According to ML-r2SCAN+D4, YbB (Cmcm) has an incompressibility of 56 GPa.
According to ML-r2SCAN+rVV10, Ba2Al8S13 (Pm) has an incompressibility of 36.6 GPa.
At the ML-r2SCAN+rVV10 level, Sn9S7Se2 (P-4m2) shows an incompressibility of 33.6 GPa.
At the ML-r2SCAN+rVV10 level, NaCl-type sodium hydride shows an incompressibility of 24.4 GPa.
At the ML-r2SCAN meta-GGA level, Sr6GeO8 (Fm-3m) shows an incompressibility of 95 GPa.
At the ML-r2SCAN meta-GGA level, Pd8As2Se (C2/m) shows an incompressibility of 142 GPa.
At the ML-r2SCAN+D4 level, YAlTe3 (Ama2) shows an incompressibility of 20.3 GPa.
At the ML-r2SCAN meta-GGA level, RbTa11Al3Sb2 (P4/mmm) shows an incompressibility of 72 GPa.
At the ML-r2SCAN+U level, lithium chromate (Pmn21) shows an incompressibility of 39.8 GPa.
At the ML-r2SCAN meta-GGA level, Ti4SnP2S (P-6m2) shows an incompressibility of 127 GPa.
According to ML-r2SCAN meta-GGA, Ba2GaSi (Amm2) has an incompressibility of 29.2 GPa.
At the ML-r2SCAN+rVV10 level, Li2ZnSnS4 (I-4) shows an incompressibility of 43.9 GPa.
According to ML-r2SCAN+rVV10, SrNiF4 (I4/mcm) has an incompressibility of 84 GPa.
According to ML-r2SCAN meta-GGA, Nb2Cu2B (P-1) has an incompressibility of 195 GPa.
At the ML-r2SCAN meta-GGA level, Au5SnCu (P4/mmm) shows an incompressibility of 126 GPa.
According to ML-r2SCAN+rVV10, MoTeO6 (P4332) has an incompressibility of 95 GPa.